Note: every value here is a machine-learned estimate of the named method's result; none was calculated or measured. Some random noise has been added.

Turning to an extra Hf atom between lattice sites in the interfacial region of Tm (hcp)/SiGe(001) (remark: an idealized interface), the ML-predicted r2SCAN segregation energy (final minus initial energy as the dopant leaves the semiconductor interior for the best interface site) amounts to -2.0 eV.
ML-predicted r2SCAN best-site segregation energy (interface minus semiconductor interior) for Be occupying one Ge site at the amorphous Lu0.8Nb0.2O1.7/Ge(001) interface (remark: an idealized interface; a learned potential made the glass): -1.72 eV.
The segregation energy per dopant atom for the N-on-Si substitution at the interface of Si(001) with an overlayer of Rh3Se8 (remark: an idealized interface), according to ML-predicted r2SCAN, is about -2.4 eV.
Note on the B_Si substitutional defect in the interfacial region of Rh/Si(001) (remark: an idealized interface): segregation energy per dopant atom with ML-predicted r2SCAN is about -1.5 eV.
Turning to one Au atom in an interstitial position at the Cr/Si(111) interface (remark: an idealized interface), the ML-predicted r2SCAN minimum segregation energy (interface minus semiconductor interior, at the most favourable site) amounts to about -2.2 eV.
With ML-predicted r2SCAN, the interface segregation energy for an extra F atom between lattice sites sitting between the V3Ge film and the Si(110) surface (remark: an idealized interface) is -1.3 eV.
At the ML-predicted r2SCAN level, the best-site segregation energy for an extra Mo atom between lattice sites at the buried interface of Sb (arsenic type)-covered Si(001) (remark: an idealized interface) is about -0.50 eV.
As for the GdSi/Si(110) heterointerface hosting Bi on a host lattice site (remark: an idealized interface), the best-site segregation energy (interface minus semiconductor interior) with ML-predicted r2SCAN comes out at about -2.26 eV.
ML-predicted r2SCAN predicts the dopant segregation energy for the Ru interstitial sitting between the YZn3 (relaxed from COD 2106397) film and the Si(110) surface (remark: an idealized interface) to be -2.2 eV.
At the ML-predicted r2SCAN level, the segregation energy (best interface site versus semiconductor bulk, negative values favour pile-up) for the Ag_i defect at the interface between HfRh and Si(001) (remark: an idealized interface) is -2.2 eV.
For the solute segregation energy (energy with the dopant at its preferred interface site less that with it in the semiconductor) for the Ta interstitial at the junction of Os and Ge(111) (remark: an idealized interface), the ML-predicted r2SCAN value is -3.1 eV.
The ML-predicted r2SCAN data give the dopant segregation energy (best interface site relative to the semiconductor interior, negative if the interface is preferred) for the Cl_i defect at the interface of Ir2Si on Si(110) (remark: an idealized interface) as about -2.1 eV.
We report the ML-predicted r2SCAN segregation energy per atom (most stable interface position minus a position inside the semiconductor) for interstitial Mo at the junction of Mo (bcc) and Si(001) (remark: an idealized interface) as -2.7 eV.
In the ML-predicted r2SCAN description of Be substituting for Si where amorphous CaO meets Si(001) (remark: an idealized interface; a learned potential made the glass), the bulk-to-interface segregation energy is about -0.74 eV.
Applied to one Cl atom in an interstitial position at an interface site in the Ni2Si/Ge(001) stack (remark: an idealized interface), ML-predicted r2SCAN gives the minimum segregation energy (interface minus semiconductor interior, at the most favourable site) as -2.34 eV.
In ML-predicted r2SCAN, the segregation energy (energy change on moving the dopant from inside the semiconductor to its most stable interface site) associated with Te at a site normally held by Si where YSi meets SiGe(001) (remark: an idealized interface) is about -2.9 eV.
